| formula | symmetry | system | functional | remark | result |
|---|---|---|---|---|---|
| B4ReTc | Pmmn | - | ML-r2SCAN meta-GGA | without LO-TO splitting | highest optical phonon frequency at Γ 808 1/cm |
| AgAlSnS4 | P4322 | - | ML-r2SCAN meta-GGA | - | lattice contribution to the thermal conductivity at room temperature (directional average, single isotope per element, r2SCAN + BTE) 2.43 W m⁻¹ K⁻¹ |
| AuMnO5 | P42/m | - | ML-r2SCAN meta-GGA | - | formation energy from the elements -0.68 eV/atom |
| amorphous hafnium tellurium aluminum oxide (Hf0.94Te0.03Al0.03O1.985) | - | - | ML-r2SCAN with HSE06's shift | a learned potential made the glass; this method failed a lab check | predicted Tauc gap 5.09 eV |
| largely disordered La3Ru on amorphous Al2O3 | - | - | ML-r2SCAN meta-GGA | a learned potential made the glass | rigid work of separation 3.56 J m-2 |
| InAlO3 | P63/mmc | Zn on In's site, in the growth that favours it most | ML-r2SCAN with HSE06 band edges | further charges may be stable | defect formation enthalpy with the Fermi energy at midgap 0.98 eV |
| TiNbO3(PO4) | Pc | - | ML-PBE0 | without LO-TO splitting | highest optical phonon frequency at Γ 1162 1/cm |
| amorphous S-Te-Ge (35 at.% Te and 19 at.% Ge, balance S) | - | - | ML-r2SCAN+rVV10 | a learned potential made the glass | energy of formation from the elements -0.10 eV/atom |
| Ag2InPt | P63/mmc | - | ML-r2SCAN meta-GGA | - | formation energy from the elements -0.21 eV/atom |
| GeH6LiN3 | R-3 | - | ML-HSE06 hybrid DFT | - | ion-clamped dielectric constant 2.75 |
| amorphous zirconium magnesium tantalum oxide (Mg/(Zr+Mg+Ta) = 0.32, Ta/(Zr+Mg+Ta) = 0.21) | - | - | ML-r2SCAN meta-GGA | a learned potential made the glass | zero-frequency dielectric constant 19.6 |
| Nb2AlC (10-10) (P63/mmc) on a MgSb2O6 (100) (P42/mnm) substrate | - | - | ML-r2SCAN+rVV10 | this method failed a lab check | work of separation per unit area 2.66 J m-2 |
| Ba2CaIn4Rh3 | P-4m2 | - | ML-r2SCAN meta-GGA | - | Drude plasma frequency 3.36 eV |
| AsFe4Li4Sn3 | Pmn21 | (010) surface | ML-r2SCAN meta-GGA | - | workfunction 3.29 eV |
| InGaSiTeSe | R-3 | neutral Se vacancy, Se-rich | ML-r2SCAN meta-GGA | - | formation energy E_f 3.04 eV |
| Si3Ti | Pmma | - | ML-DFT-LDA | - | G-modulus 103 GPa |
| crystalline W3Rh on a-HfO2, interfacial oxygen 7 nm⁻² | - | - | ML-r2SCAN meta-GGA | a learned potential made the glass | rigid work of separation 2.36 J m-2 |
| Ca3HfN6Pu2 | C2/m | - | ML-r2SCAN meta-GGA | - | electron effective mass m* 1.61 mₑ |
| CrTc on amorphous SiO2 | - | - | ML-r2SCAN meta-GGA | a learned potential made the glass; this method failed a lab check | effective work function (EWF) 4.09 eV |
| amorphous SiTaLaON (13.4 at.% Si, 12.3 at.% Ta, 10.5 at.% La, 43.9 at.% O and 19.7 at.% N) | - | - | ML-r2SCAN meta-GGA | a learned potential made the glass | form. energy -2.55 eV/atom |
| Zr | P6/mmm | isolated Pd impurity | ML-r2SCAN meta-GGA | - | enthalpy of solution from the pure element -0.56 eV |
| Sc5Ni2Ga5 | C2/m | - | ML-r2SCAN meta-GGA | - | G-modulus 51 GPa |
| Cs2SeO4 | Pnma | - | ML-HSE06 hybrid DFT | - | predicted band-gap energy 6.10 eV |
| Bi2CoFe4 | I4/mcm | (101) surface | ML-r2SCAN meta-GGA | - | workfunction 4.31 eV |